ML estimates for real and hypothetical materials

According to ML-r²SCAN+rVV10 with HSE06 band edges, a film of GaBO3(10-11) on LiF(100) has a valence band step from LiF to GaBO3 of 1.42 eV. At the ML-r²SCAN+rVV10 with HSE06 band edges level, a film of MgGeAs2(110) on CaF2(110) shows a valence band step from CaF2 to MgGeAs2 of 5.87 eV. At the ML-r²SCAN+rVV10 with HSE06 band edges level, a film of Gd3NbO7(111) on CuGaS2(110) (remark: 4f levels left out) shows a valence band step from CuGaS2 to Gd3NbO7 of -2.23 eV. At the ML-r²SCAN+rVV10 with HSE06 band edges level, a film of SrZn2As2(0001) on cubic ZnS(100), coincidence cell 2 shows a valence band step from ZnS to SrZn2As2 of 1.50 eV. At the ML-r²SCAN+rVV10 with HSE06 band edges level, P31c Si3N4(10-10) on C2/m Lu2Si2O7(010) shows a valence band step from Lu2Si2O7 to Si3N4 of 1.79 eV. According to ML-r²SCAN+rVV10 with HSE06 band edges, a film of RbDyO2(0001) on Ca2GeO4(100) (remark: 4f levels left out) has a valence band step from Ca2GeO4 to RbDyO2 of 1.93 eV. At the ML-r²SCAN+rVV10 with HSE06 band edges level, a film of La2O2Te(101) on rhombohedral BaTiO3(11-20), coincidence cell 2 shows a valence band step from BaTiO3 to La2O2Te of 2.87 eV. According to ML-r²SCAN+rVV10 with HSE06 band edges, a film of Ba2In2O5(100) on ZnP2(001) has a valence band step from ZnP2 to Ba2In2O5 of -0.11 eV. According to ML-r²SCAN+rVV10 with HSE06 band edges, C2/m In2Ge2O7(110) on Ima2 Sr2In2O5(100) has a valence band step from Sr2In2O5 to In2Ge2O7 of -2.62 eV. At the ML-r²SCAN+rVV10 with HSE06 band edges level, a film of Si(100) on RbI(100) shows a valence band step from RbI to Si of 2.30 eV. According to ML-r²SCAN+rVV10 with HSE06 band edges, Fm-3m BaS(100) on Fd-3m Ge(111) has a valence band step from Ge to BaS of -2.40 eV. At the ML-r²SCAN+rVV10 with HSE06 band edges level, a film of Si(100) on CaSc2O4(101) shows a valence band step from CaSc2O4 to Si of 3.32 eV. According to ML-r²SCAN+rVV10 with HSE06 band edges, P-43m Cu3TaTe4(100) on R-3m NaYS2(0001) has a valence band step from NaYS2 to Cu3TaTe4 of 0.56 eV. According to ML-r²SCAN+rVV10 with HSE06 band edges, I-42d CuGaSe2(110) on F-43m AlAs(110) has a valence band step from AlAs to CuGaSe2 of 0.18 eV. According to ML-r²SCAN+rVV10 with HSE06 band edges, a film of t-ZrO2(100) on Sc2S3(001) has a valence band step from Sc2S3 to ZrO2 of -2.06 eV. At the ML-r²SCAN+rVV10 with HSE06 band edges level, a film of BiAlO3(11-20) on Al4CO4(110) shows a valence band step from Al4CO4 to BiAlO3 of -0.46 eV. According to ML-r²SCAN+rVV10 with HSE06 band edges, a film of GeS(100) on BaSnO3(100) has a valence band step from BaSnO3 to GeS of 2.25 eV. According to ML-r²SCAN+rVV10 with HSE06 band edges, Fd-3m C(100) on I-4 Cu2ZnSnS4(001) has a valence band step from Cu2ZnSnS4 to C of -0.59 eV. According to ML-r²SCAN+rVV10 with HSE06 band edges, a film of SrHfO3(010) on La3TaO7(100) has a valence band step from La3TaO7 to SrHfO3 of -0.20 eV. At the ML-r²SCAN+rVV10 with HSE06 band edges level, a film of BaMg2Sb2(0001) on Ba3P2O8(0001) shows a valence band step from Ba3P2O8 to BaMg2Sb2 of 4.02 eV. At the ML-r²SCAN+rVV10 with HSE06 band edges level, a film of Ar(111) on Si(111), coincidence cell 2 shows a valence band step from Si to Ar of -5.74 eV. At the ML-r²SCAN+rVV10 with HSE06 band edges level, a film of Rb2CaH4(001) on Sr2Ta2O7(010) shows a valence band step from Sr2Ta2O7 to Rb2CaH4 of 1.88 eV. At the ML-r²SCAN+rVV10 with HSE06 band edges level, a film of MgGeP2(110) on NaInSe2(10-14) shows a valence band step from NaInSe2 to MgGeP2 of 0.78 eV. At the ML-r²SCAN+rVV10 with HSE06 band edges level, a film of Li3TaO4(010) on InP(100) shows a valence band step from InP to Li3TaO4 of -3.16 eV.